At the ML-r²SCAN+rVV10 level, a Cr(110)/ReO3(110) (rhenium trioxide structure) stack (remark: this method failed a lab check) shows an interfacial work of separation of 3.0 J m-2.

At the ML-r²SCAN+rVV10 level, a-AlGeTe (atomic ratio Al:Ge:Te = 11:8:81) (remark: a learned potential made the glass) shows an E-modulus of 21 GPa.

According to ML-r²SCAN+rVV10, a-Hf–Nb–Zr–O (18.7 at.% Hf, 10.1 at.% Nb, 2.8 at.% Zr and 68.4 at.% O) (remark: a learned potential made the glass) has a density of 7.4 g/cm³.

According to ML-r²SCAN+rVV10 with HSE06 band edges, a fluorite CaF2(111)/chalcopyrite AgInTe2(001) heterostructure has a VBO (CaF2 relative to AgInTe2) of -4.2 eV.

At the ML-r²SCAN with hybrid band edges level, the 1L-MoS2–a-AlO1.09N0.27 interface (remark: a learned potential made the glass; this method failed a lab check) shows an electron barrier height of 2.0 eV.

According to ML-r²SCAN on a learned potential's paths, Zn migration by the vacancy mechanism in ZnSb2O6 (Pnma) (charge: 2, path: the easiest) has a migration energy ΔEm of 2.4 eV.

According to ML-DFT-r2SCAN, Co3Ba on amorphous Al2O3 (remark: a learned potential made the glass; this method failed a lab check) has an effective work function of 3.3 eV.

According to ML-r²SCAN+rVV10, Ga3In2I15 (P2_1/c) has a me* of 1.9 m_e.

At the ML-r²SCAN+rVV10 level, SbHg2Se6 (Pbca) shows a formation energy per atom of -0.1 eV/atom.

According to ML-DFT-r2SCAN, PdBiMg2Rh (P4/mmm) has a formation energy per atom of -0.4 eV/atom.

At the ML-DFT-r2SCAN level, Al2Rh3Cr10 (I4/mmm) shows an ωp of 1.9 eV.

According to ML-DFT-HSE06, In3Al3As2O14 (C2/m) has a predicted band gap Eg of 3.7 eV.

According to ML-DFT-r2SCAN, AlY7Ge10S17 (Cmcm) (remark: without LO-TO splitting) has a highest optical phonon frequency at Γ of 408 cm-1.

At the ML-DFT-HSE06 level, BiSnF7 (P21/c) shows a predicted band gap Eg of 5.7 eV.

According to ML-DFT-r2SCAN, the (100) facet of PdRhZrMg (F-43m) has a WF of 4.1 eV.

At the ML-DFT-r2SCAN level, Au10NiCr3Ta2 (Fm-3m) shows a modulus of elasticity in shear of 36 GPa.